Estimated by a model fitted to DFT

Cmce Ga(100) on P63/mcm Hf5Si3(0001) | ML-predicted r2SCAN+rVV10 | interfacial work of separation 3.5 J/m2
Pm-3m Mg3NF3(100) on Fm-3m LaN(100) | ML-predicted r2SCAN+rVV10 | interfacial work of separation 0.8 J/m2
PdHg (101)/IrO2 (100) | ML-predicted r2SCAN+rVV10 | interfacial work of separation 1.4 J/m2
CaAg (010)/W2C (010) | ML-predicted r2SCAN+rVV10 | interfacial work of separation 2.4 J/m2
TaB (010)/Cu2SiS3 (010) | ML-predicted r2SCAN+rVV10 (remark: this method failed a lab check: work of separation) | interfacial work of separation 3.2 J/m2
P4/mbm YB4(100) on C2/m CoGe(001) | ML-predicted r2SCAN+rVV10 | interfacial work of separation 2.9 J/m2
P6222 NbSi2(0001) on P63mc CdS(0001)A | ML-predicted r2SCAN+rVV10 (remark: this method failed a lab check: work of separation) | interfacial work of separation 1.4 J/m2
HfN (100)/TiPtSn (110) | ML-predicted r2SCAN+rVV10 (remark: this method failed a lab check: work of separation) | interfacial work of separation 2.4 J/m2
Ru (0001)–BeO (11−20) interface | ML-predicted r2SCAN+rVV10 (remark: this method failed a lab check: a work of adhesion's change between two substrates) | interfacial work of separation 1.1 J/m2
TiW (100) [bcc (100)]/Pt (110) | ML-predicted r2SCAN+rVV10 | interfacial work of separation 6 J/m2
CoPt (001)/ZrSi2 (021) | ML-predicted r2SCAN+rVV10 | interfacial work of separation 4.1 J/m2
Pd3B (001)/MnPd (001) | ML-predicted r2SCAN+rVV10 | interfacial work of separation 3.4 J/m2
HoRh (111)/Ni3S2 (10-11) | ML-predicted r2SCAN+rVV10 | interfacial work of separation 2.5 J/m2
GaAs (110)/Cs2O (10-14) | ML-predicted r2SCAN+rVV10 | interfacial work of separation 0.4 J/m2
PtSe2 (0001)/K (111) | ML-predicted r2SCAN+rVV10 | interfacial work of separation 0.9 J/m2
Ir (001)–zinc blende-type SiC (110) interface | ML-predicted r2SCAN+rVV10 (remark: this method failed its lab check) | interfacial work of separation 4.4 J/m2